# Output of a DFT surrogate for known or invented materials

formula  functional  interface energy [J/m²]
LaB₆ on top of BP (001)  ML-r2SCAN  1.76
Ta on top of GaAs (110)  ML-r2SCAN  0.38
Pt5Ga3 on GaN(0001)  ML-r2SCAN  1.10
EuSi2 on AlAs(110)  ML-r2SCAN  0.12
Gd5Si3 on 6H-SiC(0001)  ML-r2SCAN  1.56
V₃Ir on top of CdTe (110)  ML-r2SCAN  1.62
ScB₁₂ on top of ZnSe (001)  ML-r2SCAN  1.48
ZrRh3 on GaAs(110)  ML-r2SCAN  0.24
TiNi on AlGaSb2(001)  ML-r2SCAN  0.48
Zr₂Ni on top of diamond (111)  ML-r2SCAN  2.38
Zn on top of GaN (0001)  ML-r2SCAN  1.11
GdSi on top of AlGaN₂ (0001̄)  ML-r2SCAN  0.54
Na on top of O-terminated diamond (100)  ML-r2SCAN  -3.38
Fe on top of In₂AsP (001)  ML-r2SCAN  2.72
Sc₃Si₅ on top of H-terminated diamond (110)  ML-r2SCAN  0.42
YNi₃ on top of Si (110)  ML-r2SCAN  -0.53